Ag₂MgTiTe₄(001) slab in I-42m / ML-r2SCAN / ionization energy 5.5 eV